Machine-learning estimates, not calculations

We ran estimated r2SCAN+rVV10 on P4132 Nb3Al2C(100) on P4/mmm MnGa(001) and found that its ideal work of separation is 3.8 J m-2.

We ran estimated r2SCAN+rVV10 on I41/amd Sn(100) on I-42d ZnGeAs2(101) (remark: this method failed a lab check: work of separation) and found that its ideal work of separation is 0.6 J m-2.